Machine-learning estimates, not calculations

ML-predicted HSE06 hybrid DFT predicts that Te on N's site next to interstitial F in wurtzite GaN (P63mc) (remark: shallow levels aren't counted) has a (3+/2+) CTL below the CBM of 2.9 eV.

estimated HSE06 hybrid DFT predicts that a complex of an interstitial Cu atom and an interstitial Co atom in monoclinic HfO2 (P21/c) (remark: shallow levels aren't counted) has a (−/2−) CTL below the CBM of 0.43 eV.